Estimated by a model fitted to DFT

| Crystal | Functional | Remark | Work of separation [J/m²] |
|---|---|---|---|
| Pn-3m Cu2O(111) on Pnnm FeAs2(010) | ML-r2SCAN+rVV10 | - | 1.64 |
| FePt(100) [P4/mmm]/Cu3NbS4(110) [P-43m] interface | ML-r2SCAN+rVV10 | this method failed a lab check: work of separation | 2.18 |
| Fe3C(010) [Pnma]/Ti2InN(0001) [P6_3/mmc] interface | ML-r2SCAN+rVV10 | - | 4.66 |
| PtCoO2(01-12) [R-3m]/SrH2(011) [Pnma] interface | ML-r2SCAN+rVV10 | this method failed a lab check: work of separation | 1.84 |
| YPt2(111) [Fd-3m]/NdCd(100) [Pm-3m] interface | ML-r2SCAN+rVV10 | - | 3.48 |
| TaNi3(001) [Pmmn]/TlAgTe(001) [Pnma] interface | ML-r2SCAN+rVV10 | this method failed a lab check: work of separation | 2.06 |
| I4/mcm Zr2Si(211) on I4/mcm Ir3Si(110) | ML-r2SCAN+rVV10 | - | 5.87 |
| film of Y(0001) on MgGa2O4(001) | ML-r2SCAN+rVV10 | this method failed a lab check: a work of adhesion's change between two substrates | 2.06 |
| LuRh2(111) [Fd-3m]/WN(10-10) [P-6m2] interface | ML-r2SCAN+rVV10 | - | 2.77 |
| PtGe2(010) [Pnnm]/Nb2Se9(001) [P-1] interface | ML-r2SCAN+rVV10 | this method failed a lab check: work of separation | 0.71 |
| P-6m2 LiPd(0001) on Fd-3m MgCu2(110) | ML-r2SCAN+rVV10 | - | 2.9 |
| InP(111)A [F-43m]/RuAl2(001) [Fddd] interface | ML-r2SCAN+rVV10 | - | 1.78 |
| P-6m2 LiPd(0001) on P21/c As2Se3(010) | ML-r2SCAN+rVV10 | this method failed a lab check: work of separation | 1.82 |
| NaN3(01-12) [R-3m]/GeTe(11-20) [R3m] interface | ML-r2SCAN+rVV10 | - | 0.26 |
| Ga(010) on RuO2(110) (rutile structure) | ML-r2SCAN+rVV10 | this method has passed no lab check, and failed one on pairs that react | 2.23 |
| film of Nb(110) on Mg-terminated MgB2(0001) | ML-r2SCAN+rVV10 | this method has passed no lab check, and failed one on pairs that react | 2.86 |